Values estimated by a neural network for materials that may not exist

Hf₂Ni₄Sb₄Ti [I4̄2m] by ML-r2SCAN => bulk modulus K 123 GPa
GaSc [Pm3̄m] by ML-r2SCAN => bulk modulus K 84 GPa
Mg₂Pb₃Se₅ [R3̄m] by ML-r2SCAN+rVV10 => bulk modulus K 59 GPa
AuTi₂W [Fm3̄m] by ML-r2SCAN => bulk modulus K 190 GPa
Sb₃Se₅Si₂Zr₅ [R3̄m] by ML-r2SCAN => bulk modulus K 41.7 GPa
Ir₂Pt₃Sc₃ [P6₃/mcm] by ML-r2SCAN => bulk modulus K 185 GPa
Mo24GaSi7 [Im-3] by ML-r2SCAN => bulk modulus K 263 GPa
Cu₂MgSSbSe₃ [Cm] by ML-r2SCAN => bulk modulus K 56 GPa
Lu2CoB6 [Cmce] by ML-r2SCAN => bulk modulus K 206 GPa
TaW₃ [R3̄m] by ML-r2SCAN => bulk modulus K 289 GPa
Cd₄FrMn₃ [P4/mmm] by ML-r2SCAN => bulk modulus K 35.3 GPa
NiPdRhV [Pmmm] by ML-r2SCAN => bulk modulus K 223 GPa
LaSc2V4In [Cmcm] by ML-r2SCAN => bulk modulus K 68 GPa
BiNiY₄ [P2₁/m] by ML-r2SCAN => bulk modulus K 55 GPa
CrFe₃Ir₄ [I4/mmm] by ML-r2SCAN => bulk modulus K 243 GPa
HgInSbTe₂Zn [Cc] by ML-r2SCAN+rVV10 => bulk modulus K 45.0 GPa
C₇H₇MgNO₆ [C2/c] by ML-r2SCAN+rVV10 => bulk modulus K 32.3 GPa
GaNaTe₂ [P3m1] by ML-r2SCAN+rVV10 => bulk modulus K 28.0 GPa
Zr3Hf2O10 [I41/a] by ML-r2SCAN => bulk modulus K 216 GPa
AgBiSe [Pnma] by ML-r2SCAN => bulk modulus K 40.1 GPa
KCr(SO4)2 [C2/m] by ML-r2SCAN+U => bulk modulus K 38.8 GPa
AlCu₂S₂Se [Cc] by ML-r2SCAN => bulk modulus K 81 GPa
Al₂Ga₂Hf₃O₁₆Po₂ [C2/m] by ML-PBEsol => bulk modulus K 169 GPa
ErGaZn [P6₃/mmc] by ML-r2SCAN => bulk modulus K 84 GPa